ML estimates for known or invented materials:

[ML-r2SCAN+U] BiGe2NaO6 (C2/c, #15), (13-1)-oriented surface: surface energy = 0.70 J/m²
[ML-DFT-r2SCAN] Ni-Ir-Cu compound Ni2IrCu (Cmmm, #65), (130)-oriented surface: surface energy = 2.24 J/m²